Estimated by a model fitted to DFT

Zn at a site normally held by Ga as a nearest neighbour of substitutional Mn on the Ga site in zinc-blende GaAs was studied in ML-predicted HSE06, where its defect-pair binding energy for Mn_Ga(+1) + Zn_Ga(-1) → Mn_Ga–Zn_Ga(0) equals 0.31 eV.
Nitrogen substituting for oxygen beside a cadmium atom occupying an aluminum site in α-Al2O3 was studied in surrogate HSE06, where its binding energy with pair and constituents neutral equals 1.25 eV.
The nearest-neighbour configuration of the B-on-Si substitution and substitutional F on the C site in 4H-SiC was studied in ML-predicted HSE06, where its binding energy associated with B_Si(-1) + F_C(+3) → B_Si–F_C(+2) equals 3.14 eV.
Within ML-predicted HSE06, Cd substituting for B paired with a N atom occupying a B site in bulk hexagonal BN is found to have an energy lowering upon pairing, Cd_B(-1) + N_B(+1) → Cd_B–N_B(0) of 2.17 eV.
Be on Ga's site next to Sn on Ga's site in 3C-GaP was studied in surrogate HSE06, where its binding energy (attraction positive) for Be_Ga(-1) + Sn_Ga(+1) → Be_Ga–Sn_Ga(0) equals 0.39 eV.
Within ML-HSE06, the Al_In substitutional defect paired with the Ga-on-P substitution at nearest-neighbour distance in zinc-blende InP is found to have a binding energy (positive if they attract) (Fermi level at mid-gap) of 0.22 eV.
Fluorine substituting for oxygen paired with an extra, interstitial copper atom in rhombohedral LaAlO3 was studied in ML-HSE06, where its binding energy of the complex formed via F_O(+1) + Cu_i(-1) → F_O–Cu_i(0) equals 0.59 eV.
K substituting for Mo immediately neighbouring an empty Mo lattice site in bulk 2H-MoS2 was studied in ML-estimated HSE06, where its binding energy (Fermi level at the valence band's top) equals 3.13 eV.
Within ML-predicted HSE06, a nearest-neighbor pair of Fe substituting for Ti and As replacing a Sr atom in antiferrodistortive SrTiO3 is found to have a complex binding energy, As_Sr(-1) + Fe_Ti(-2) → As_Sr–Fe_Ti(-3) of 0.17 eV.
Within ML-estimated HSE06, Br on the O sublattice adjacent to interstitial C in MgO (Fm-3m) is found to have a pair binding energy at total charge 0 of 0.83 eV.
Interstitial Cr next to Al on the Ga sublattice in wurtzite GaN (P63mc) was studied in ML-HSE06, where its complex binding energy for total charge +3 equals -0.01 eV.
The N_i-Si_i pair in c-Si was studied in surrogate HSE06, where its stabilization energy of the pair in N_i(0) + Si_i(+1) → N_i–Si_i(+1) equals 3.5 eV.